Machine-learning estimates for real and hypothetical materials:

| Compound | Symmetry | System | Theory | Remark | Result |
|---|---|---|---|---|---|
| Ga2AsP | P-4m2 | Sc on Ga's site | ML-HSE06 hybrid DFT | further charges may be stable | transition level above valence band (0/-1) 1.92 eV |
| triclinic Ag1 Cs2 Hf2 Na1 O8 Pb1 | P-1, no. 2 | - | ML-r2SCAN+U | - | formation energy -2.29 eV per atom |
| Sr2NI(10-14) contacted by HfN(100) | - | - | ML-r2SCAN+rVV10 with HSE06 band edges | this method failed a lab check | electron barrier 0.23 eV |
| Ca5Zn3GaAu2 | P1 | - | ML-r2SCAN meta-GGA | - | shear modulus 18.4 GPa |
| Pmc21 ScAlN2(110) [wurtzite (10-10)] on P41212 SiO2(001) | - | - | ML-r2SCAN+rVV10 | this method failed a lab check | work of separation 2.65 J/m² |
| interface of PbTiO3 with AgNbO3 on a (001) NdGaO3 substrate | - | - | an ML model of a dielectric-dependent hybrid + spin-orbit coupling | this method failed a lab check | hole barrier from the first layer into the second 0.24 eV |
| a-Ga0.43In0.41Sn0.16O1.58 | - | - | ML-r2SCAN+rVV10 | a learned potential made the glass | density 6.23 g/cm³ |
| BaNa10SrNb2Sb8 | Pna21 | - | ML-r2SCAN meta-GGA | - | electron effective mass 1.79 electron masses |
| monoclinic Cr1 P1 S4 | C2/m, no. 12 | temp. 300 K | ML-r2SCAN+rVV10 | - | isotopically pure lattice thermal conductivity 11.2 W/(m K) |
| crystalline NbWC2/HfSiO4, interfacial oxygen 2 nm⁻² | - | - | ML-r2SCAN meta-GGA | a learned potential made the glass; this method failed a lab check | effective work function 5.35 eV |
| Ac3Mg3Ag3Bi2As4 | P1 | - | ML-r2SCAN+rVV10 | - | mean lattice thermal conductivity with one isotope of each element at 300 K by the Boltzmann equation in r2SCAN 1.14 W/(m K) |
| Ga solute in Cu at 650 K | - | - | ML-r2SCAN meta-GGA | - | free energy of segregation to grain boundaries -0.23 eV |
| rhombohedral S6 Sc3 Y1 | R3, no. 146 | S on the Y site (S_Y) | ML-r2SCAN with HSE06 band edges | further charges may be stable | transition level above valence band (+1/0) 0.94 eV |
| amorphous Si57Ag31Sc12 oxide | - | - | an ML model of a learned potential | - | density 3.13 g/cm³ |
| ZrAl3/AlN(10-10) contact | - | - | ML-r2SCAN with HSE06 band edges | this method failed a lab check | electron barrier 2.43 eV |
| monoclinic Al2 As1 In1 P2 S12 | P2, no. 3 | - | ML-r2SCAN+rVV10 | - | hole mass 2.52 m_e |